At the ML-r²SCAN level, the (0001) surface of As5CuTe3Y8 in P63/mmc shows a work function of 4.6 eV.

At the ML-r2SCAN with HSE06's shift level, a-(B2O3)0.587(TeO2)0.413 (remark: a learned potential made the glass; this method failed a lab check) shows an estimated Tauc gap of 4.2 eV.

According to ML-r2SCAN with HSE06 band edges, a Nb vacancy (V(Nb)) in GaIr2Nb2Sb in I-42d (remark: further charges may be stable) has a transition level above valence band (+1/0) of 0.5 eV.

At the ML-r2SCAN+rVV10 level, La20P3S5Se10Si2 in P-4m2 shows a formation energy of -2.1 eV per atom.